Learned estimates of DFT results for known or invented materials (not calculations).

[ML-HSE06+SOC] Si0.375Ge0.625–In0.4375Ga0.5625P heterointerface (substrate: In0.125Al0.875As(110)) (remark: this method failed a lab check): CBM of In0.4375Ga0.5625P relative to Si0.375Ge0.625 = 0.28 eV
[ML-HSE06+SOC] In0.75Ga0.25As–In0.0625Al0.9375As heterointerface (substrate: GaP(001)) (remark: this method failed a lab check): CBM of In0.0625Al0.9375As relative to In0.75Ga0.25As = 0.35 eV
[ML-HSE06+SOC] GaSb–Cd0.3125Mg0.6875S0.875Te0.125 heterointerface (substrate: GaSb(110)) (remark: this method failed a lab check): CBM of Cd0.3125Mg0.6875S0.875Te0.125 relative to GaSb = -0.23 eV
[ML-HSE06+SOC] In0.5625Ga0.4375As0.5625Sb0.4375/GaAs0.0625Sb0.9375 on AlSb(001) (remark: this method failed a lab check): CBM of GaAs0.0625Sb0.9375 relative to In0.5625Ga0.4375As0.5625Sb0.4375 = 0.45 eV
[ML-HSE06+SOC] Al0.75Ga0.25As0.5P0.5–GaAs0.0625Sb0.9375 heterointerface (substrate: InP(001)) (remark: this method failed a lab check): CBM of GaAs0.0625Sb0.9375 relative to Al0.75Ga0.25As0.5P0.5 = 0.40 eV
[ML-HSE06+SOC] Zn0.375Cd0.625S0.5625Se0.4375/Si on GaAs(001) (remark: this method failed a lab check): CBM of Si relative to Zn0.375Cd0.625S0.5625Se0.4375 = -0.12 eV
[ML-HSE06+SOC] Si0.0625Ge0.9375–In0.375Ga0.625P heterointerface (substrate: Ge(001)) (remark: this method failed a lab check): CBM of In0.375Ga0.625P relative to Si0.0625Ge0.9375 = 0.19 eV
[ML-HSE06+SOC] Si0.25Ge0.75–Ge0.875Sn0.125 heterointerface (substrate: Si0.78125Ge0.21875(001)) (remark: this method failed a lab check): CBM of Ge0.875Sn0.125 relative to Si0.25Ge0.75 = -0.03 eV